Surrogate-model predictions

According to ML-HSE06, C at a site normally held by Ga as a nearest neighbour of a single Hf atom replacing Ga in beta-Ga2O3 (space group C2/m) has an equilibrium binding energy at the conduction band's bottom of 0.39 eV.
According to surrogate HSE06, a La atom occupying a Ga site paired with a C interstitial in wurtzite GaN has a binding energy for La_Ga(0) + C_i(+2) → La_Ga–C_i(+2) of 0.53 eV.
At the estimated HSE06 level, the Al-on-Hf substitution as a nearest neighbour of the Mn interstitial in monoclinic HfO2 shows a neutral-state association energy of 3.85 eV.
According to ML-predicted HSE06, a complex of Sb at a site normally held by Ga and substitutional Al on the Ga site at nearest-neighbour separation in zinc-blende GaAs has a binding energy (positive if they attract) (Fermi level at the valence band's top) of -0.02 eV.
According to estimated HSE06, a nearest-neighbor pair of a Fe_i interstitial and substitutional Cd on the Si sublattice in β-Si3N4 (space group P63/m) has an equilibrium binding energy at the valence band's top of 2.21 eV.
At the ML-predicted HSE06 level, S in place of one C atom beside Pt in place of one C atom in 4H-SiC (space group P63mc) shows a binding energy, neutral complex from neutral partners of 2.04 eV.
At the estimated HSE06 level, Al at a site normally held by In directly beside Cu at an interstitial site in bixbyite In2O3 shows a binding energy with the Fermi level at the conduction band's bottom of 0.42 eV.
At the surrogate HSE06 level, the 1NN complex of a single Pt atom replacing Si with Pd occupying one Si site in Si-I shows a binding energy associated with Pd_Si(+1) + Pt_Si(+1) → Pd_Si–Pt_Si(+2) of 0.8 eV.
At the ML-predicted HSE06 level, the 1NN complex of substitutional Li on the Al site with the As_N substitutional defect in wurtzite AlN shows an energy gain upon As_N(+2) + Li_Al(0) → As_N–Li_Al(+2) of 4.7 eV.
According to ML-HSE06, the Ni interstitial with substitutional Ga on the Ge site as its nearest neighbour in germanium has a binding energy of the neutral pair of 0.39 eV.
At the estimated HSE06 level, the O interstitial and P occupying one O site on neighbouring sites in α-quartz SiO2 shows a neutral-state association energy of 4.23 eV.
According to ML-predicted HSE06, Ag in place of one Zr atom paired with Ta at a Zr site in Hf0.5Zr0.5O2 in hafnia's polar orthorhombic form, with Hf and Zr in alternate (001) planes has a complex binding energy, Ag_Zr(-1) + Ta_Zr(+1) → Ag_Zr–Ta_Zr(0) of 0.36 eV.
At the ML-HSE06 level, Ge on Al's site next to interstitial Cl in α-Al2O3 (space group R-3c) shows a complex binding energy, Ge_Al(+1) + Cl_i(0) → Ge_Al–Cl_i(+1) of 0.21 eV.
At the surrogate HSE06 level, substitutional S on the O site adjacent to Y at a site normally held by Zn in wurtzite ZnO (space group P63mc) shows a binding energy of the neutral pair of -0.18 eV.
According to ML-HSE06, the Sc_Zn-N_i complex in crystalline InGaZnO4, with Ga and Zn ordered in rows has a binding energy of the pair in charge state +3 of -0.92 eV.
According to estimated HSE06, Br on N's site next to Cl on N's site in bulk hexagonal BN has a stabilization energy of the pair in Br_N(0) + Cl_N(-1) → Br_N–Cl_N(-1) of 0.85 eV.